None of the values below was calculated or measured; each is a machine-learned estimate of what the named method would yield. Some random noise has been added.

The predicted interstitial-to-cluster binding energy for interstitial Nb added to the vacancy-centred Sn3V cluster in diamond cubic Si (Fd-3m) (remark: all defects neutral), using ML-estimated HSE06, is 2.2 eV.
For the total association energy (energy released when the vacancy and all dopants come together, all species neutral) of the PAl3V cluster in diamond cubic silicon, ML-estimated HSE06 yields 5.2 eV.
For the Sc(Si)-Cr(i) complex in diamond cubic Si, the ML-estimated HSE06 pairing energy for neutral defects (positive = bound) is 2.3 eV.
The short answer is that the ML-estimated HSE06 binding energy (positive if they attract) (between neutral defects) for a nearest-neighbor Hf_Si–W_i pair in zinc-blende Si0.5Ge0.5 (an ordered alloy) is 1.2 eV.
If ML-estimated HSE06 is used for the complex formed when interstitial Li joins a vacancy decorated with three P on adjacent substitutional sites in diamond-cubic Ge, the resulting attachment energy (one extra neutral interstitial joining a neutral cluster, positive if bound) is 2.6 eV.
Note that the ML-estimated HSE06 pair binding energy (neutral defects, energy cost of separating the pair) for S on Si's site next to interstitial N in diamond cubic Si (Fd-3m) is 1.7 eV.
The E_bind (isolated defects minus complex) for neutral pair from neutral constituents that ML-estimated HSE06 assigns to the As-Cl pair (As_Ge–Cl_i) in diamond-cubic germanium (Fd-3m, No. 227) is 0.5 eV.
The binding energy (positive if they attract) (between neutral defects) obtained with ML-estimated HSE06 for interstitial Ti next to interstitial Zn in diamond-cubic Ge (Fd-3m) is about 0.90 eV.
Entry for the tin-niobium pair (Sn<sub>Si</sub>–Nb<sub>Si</sub>) in zincblende Si<sub>0.5</sub>Ge<sub>0.5</sub> (modeled as an ordered alloy): ML-estimated HSE06 pair binding energy (energy cost of separating the pair) for neutral pair from neutral constituents = about 0.51 eV.
We report the ML-estimated HSE06 capture energy (drop in energy on adding one neutral interstitial to the neutral cluster) for one B atom in an interstitial position added to the Bi2V cluster in diamond cubic Si (Fd-3m) as 5.3 eV.
Checked the ML-estimated HSE06 trap binding energy (last interstitial only, all species neutral, positive if trapped) for diamond-cubic germanium (Fd-3m) containing a single Pt interstitial attached to a complex of one vacancy and two Se on adjoining lattice sites and got 2.6 eV.
ML-estimated HSE06 predicts the binding energy Eb for neutral pair from neutral constituents (> 0 is attractive) for the hydrogen-tin pair (H_{Ge}–Sn_{Ge}) in diamond-cubic Ge to be 0.7 eV.
In ML-estimated HSE06, the pair binding energy for neutral defects (> 0 is attractive) associated with a hafnium substitutional on silicon adjacent to scandium at an interstitial site (Hf(Si)–Scᵢ) in zincblende GeSi (No. 216, an ordered alloy) is about 1.8 eV.
We report the ML-estimated HSE06 complex binding energy (positive means attraction) for neutral pair from neutral constituents for the Ba-Ag pair (Ba_Si–Ag_i) in zincblende Si0.5Ge0.5 (ordered alloy) as 2.24 eV.
This section concerns the complex formed when the Ta interstitial joins a cluster of three S substituted next to a vacancy in diamond cubic silicon, whose attachment energy (one extra neutral interstitial joining a neutral cluster, positive if bound) in ML-estimated HSE06 is 2.28 eV.
The ML-estimated HSE06 data give the overall binding energy for the Sn2In2V complex in diamond-cubic Ge (remark: all defects neutral) as 3.0 eV.
Within ML-estimated HSE06, the incremental binding energy (separate cluster and interstitial minus the combined complex, all neutral) for the dopant-decorated vacancy P3V in diamond cubic Si with an interstitial Co atom attached comes to 3.4 eV.
